Q: What does ML-r2SCAN meta-GGA give for a-SiO2/a-HfO2 (Pb oxide layer) (remark: a learned potential made the glass; this method failed a lab check; the HfO2 is largely crystalline)?
A: The threshold shift is -0.914 V.

Q: What does ML-r2SCAN meta-GGA give for the a-SiO2/a-HfO2 heterostructure with a ternary oxide interlayer of 75 cation% La and 25 cation% Zr (remark: a learned potential made the glass; this method failed a lab check; the HfO2 is largely crystalline)?
A: The threshold shift is -0.522 V.

Task: estimate the ML-r2SCAN meta-GGA result for the a-SiO2/a-HfO2 heterostructure with a ternary oxide interlayer of 75 cation% Ra and 25 cation% Sr (remark: a learned potential made the glass; this method failed a lab check; the HfO2 is largely crystalline).
Answer: threshold shift -1.187 V

Task: estimate the ML-r2SCAN meta-GGA result for a-SiO2/a-HfO2 (Al oxide layer) (remark: a learned potential made the glass; this method failed a lab check; the HfO2 is largely crystalline).
Answer: threshold shift 0.200 V

Q: What does ML-r2SCAN meta-GGA give for amorphous SiO2/HfO2 with an oxide layer of 75% Yb and 25% Ga (remark: a learned potential made the glass; this method failed a lab check; the HfO2 is largely crystalline)?
A: The threshold shift is -0.182 V.

Task: estimate the ML-r2SCAN meta-GGA result for the a-SiO2/a-HfO2 heterostructure with a ternary oxide interlayer of 50 cation% Ca and 50 cation% La (remark: a learned potential made the glass; this method failed a lab check; the HfO2 is largely crystalline).
Answer: threshold shift -0.789 V

Q: What does ML-r2SCAN meta-GGA give for a-SiO2/a-HfO2 (P oxide layer) (remark: a learned potential made the glass; this method failed a lab check; the HfO2 is largely crystalline)?
A: The threshold shift is -0.478 V.

Q: What does ML-r2SCAN meta-GGA give for the a-SiO2/a-HfO2 heterostructure with a ternary oxide interlayer of 50 cation% Ag and 50 cation% Ti (remark: a learned potential made the glass; this method failed a lab check; the HfO2 is largely crystalline)?
A: The threshold shift is -0.639 V.